Approximate values from a learned model for materials that may not exist

[ML-r2SCAN] GdIr2Ga2 (P4/nmm): shear modulus μ = 40.2 GPa
[ML-r2SCAN] SrLa5In6 (Immm): shear modulus μ = 19.9 GPa
[ML-r²SCAN+rVV10] MnCuZnP2 (P-4): shear modulus μ = 30.7 GPa
[ML-r²SCAN+rVV10] PtNAs (R3): shear modulus μ = 112 GPa
[ML-r2SCAN] LiMg4Ti3PO13 (R3c): shear modulus μ = 76 GPa
[ML-r²SCAN+rVV10] Ca2Mg4Al8Te13 (I-4): shear modulus μ = 11.7 GPa
[ML-r²SCAN+rVV10] Mn2NbTe3 (P21/m): shear modulus μ = 16.2 GPa
[ML-r2SCAN] Ba3Pd3In (Cmcm): shear modulus μ = 13.1 GPa
[ML-r²SCAN+rVV10] GaGeSn (Pmn21): shear modulus μ = 30.2 GPa
[ML-r2SCAN] AuScW2O8 (P2/c): shear modulus μ = 35.1 GPa
[ML-r2SCAN] Y2Rh2Zn (C2/c): shear modulus μ = 30.0 GPa
[ML-r2SCAN] Sr3Ca21P8I21Cl3 (P1): shear modulus μ = 14.8 GPa